Compound	Symmetry	Method	Static dielectric constant κ
BaYFe4O7	P21	ML-r²SCAN+U	18.8